These calculated values have been blurred a little, so none is exact.

Method: approximate HSE06; property: binding energy (positive if they attract) (between neutral defects); structure: F on O's site next to Mg on Al's site in rhombohedral LaAlO3 (R-3c); value: about 5.3 eV.
For the Ca_Zr–N_O center in monoclinic zirconium oxide (P2₁/c, monoclinic), the metastable transition level below conduction band (+4/+3) at the approximate HSE06 level of theory is 4.78 eV.
At the approximate HSE06 level, the binding energy (positive if they attract) (F_C(+3) + Ge_Si(0) → F_C–Ge_Si(+3)) for the F_C–Ge_Si center in 4H-silicon carbide is about 0.16 eV.
Note that the approximate PBE0 metastable transition level above valence band (-1/-2) for the N_O–Liᵢ center in monoclinic hafnium dioxide (remark: some electrons of N_O–Li_i(-2) may be the host's own) is 5.81 eV.
The entry for the interface of β-Ga₁.₇₅Al₀.₂₅O₃ with β-Al₀.₂₅In₀.₂₅Ga₁.₅O₃, pseudomorphic on β-Al₀.₂₅In₀.₂₅Ga₁.₅O₃(2̄01) (remark: this method failed a lab check: barrier for holes) records the approximate dielectric-dependent hybrid+SOC hole barrier from the first layer into the second as about -0.14 eV.
For the valence offset (film less substrate) for Fd-3m ZnGa2O4(100) on P42/nmc ZrO2(001), the approximate r2SCAN+rVV10 with HSE06 band edges value is -0.2 eV.
In the approximate HSE06+SOC description of the Al-doped a-Ti₀.₃₃(Si,Ge)0.67/Si₀.₅Ge₀.₅ contact (sample 4, dopant on Ge site 4 in plane 2, next to 1 Ti, 3 Ge and 1 Si), the segregation energy from the bulk is about -1.14 eV.
Turning to the As_N–Zn_Ga center in wurtzite gallium(III) nitride (P6₃mc, hexagonal) (remark: As_N–Zn_Ga can rearrange into a lower defect), the approximate r2SCAN lowest energy found relative to the nearest pair (charge -1, 4.54 Å apart) amounts to about -0.11 eV.
Based on approximate HSE06, the top of the highest hop in which the guest moves for diffusion of the As_N-V_N complex in wurtzite aluminum nitride (1+ charge state) is estimated at about 3.1 eV.
The energy relative to the main interface site (in place of Si, in the second atomic layer of Si0.75Ge0.25) that approximate HSE06 assigns to Tl in place of Ge or Si at the interface of Si0.75Ge0.25 on Si(110) (1.19×10¹⁴ per cm²) (remark: the alloy is an ordered stand-in) is -0.1 eV.
